{"formula": "non-crystalline Zn0.66Ba0.21La0.13OxNy (N/(N+O) = 0.5)", "xc": "ML-r²SCAN", "remark": "a learned potential made the glass", "static dielectric constant": 17}
{"formula": "C11H13BrO3", "sg": "C2, monoclinic", "xc": "ML-r2SCAN+rVV10", "formation energy [eV/atom]": -0.2}
{"formula": "Ca2VN3", "sg": "Cmce, orthorhombic", "case": "interstitial N", "xc": "ML-HSE06", "remark": "further charges may be stable", "transition level above valence band (0/-1) [eV]": 1.8}
{"formula": "Th12Zr12Zn6PdRh", "sg": "R-3m", "xc": "ML-r²SCAN", "shear modulus [GPa]": 37}
{"formula": "Ba2TeSi3", "sg": "Fddd", "xc": "ML-HSE06 + SOC", "mean electron effective mass [m_e]": 0.5}
{"formula": "ordered Mg0.5Cd0.5S", "sg": "P-4m2, tetragonal", "case": "S antisite on the Cd site", "xc": "ML-r2SCAN+rVV10 with HSE06 band edges", "remark": "further charges may be stable", "transition level above valence band (+1/0) [eV]": 0.9}
{"formula": "lead-tin yellow type I (Pb2SnO4)", "sg": "P4_2/mbc, tetragonal", "xc": "ML-r²SCAN", "electronic permittivity by r2SCAN": 4.7}
{"formula": "FeNb gate on SiO2", "xc": "ML-r²SCAN", "remark": "a learned potential made the glass", "unrelaxed work of separation [J/m²]": 2.0}
{"formula": "ZnO/Mg0.3125Cd0.0625Zn0.625O heterostructure, (10−10) orientation, at the in-plane lattice constant of GaN", "xc": "ML-HSE06 + SOC", "remark": "this method failed a lab check", "hole barrier from the first layer into the second [eV]": 0.3}
{"formula": "GaAs/Al0.1875Ga0.8125P on AlAs0.1875P0.8125(110)", "xc": "ML-HSE06 + SOC", "remark": "this method failed a lab check", "hole barrier from the first layer into the second [eV]": 0.8}
{"formula": "K2LiSb3O9", "sg": "C2/c, monoclinic", "xc": "ML-r2SCAN, quasi-harmonic to first order", "mean linear thermal expansion at 300 K by r2SCAN [10⁻⁶/K]": 12}
{"formula": "HfNi5Sb", "sg": "P4/mmm, tetragonal", "xc": "ML-r²SCAN", "formation energy [eV/atom]": -0.3}
{"formula": "Cu(111) on a B-ended ZrB2(0001) substrate", "xc": "ML-r2SCAN+rVV10", "remark": "this method failed a lab check", "work of separation [J/m²]": 4.2}
{"formula": "CuVO3", "sg": "R-3, rhombohedral", "case": "Cl atom occupying an O lattice site", "xc": "ML-r2SCAN with HSE06 band edges", "remark": "further charges may be stable", "transition level above valence band (+1/0) [eV]": 0.8}
{"formula": "AgTl2PaS4", "sg": "P2/m", "xc": "ML-HSE06", "predicted band gap [eV]": 1.3}
{"formula": "hexagonal MoSe2(0001)/tetragonal Cu2HgGeS4(001)", "xc": "ML-r2SCAN+rVV10 with HSE06 band edges", "valence offset (film less substrate) [eV]": -0.2}
{"formula": "VCu6Ga4Al2", "sg": "Immm", "xc": "ML-r²SCAN", "predicted band gap [eV]": 0.0}
{"formula": "Bi6AcO12", "sg": "R-3", "xc": "ML-r²SCAN", "formation energy [eV/atom]": -1.5}
{"formula": "Ba2BiInTe5", "sg": "Cmc21", "xc": "ML-r2SCAN+rVV10", "hole mass [m_e]": 0.7}
{"formula": "InP(110)–TiNi interface", "xc": "ML-r2SCAN with HSE06 band edges", "remark": "this method failed a lab check", "electron barrier [eV]": 0.2}
{"formula": "SiBr3", "sg": "C2/m, monoclinic", "xc": "ML-HSE06", "predicted band gap [eV]": 5.1}
{"formula": "ordered Cd0.5Zn0.5O", "sg": "Pnma, orthorhombic", "case": "neutral Zn vacancy, in the zinc-rich limit", "xc": "ML-r²SCAN", "formation energy [eV]": 5.7}
{"formula": "InBiO3", "sg": "R-3", "xc": "ML-r2SCANh", "static dielectric constant": 16}
{"formula": "non-crystalline Hf0.82Y0.11Al0.07O1.91", "xc": "ML-r2SCAN+rVV10", "remark": "a learned potential made the glass", "density [g/cm³]": 8.7}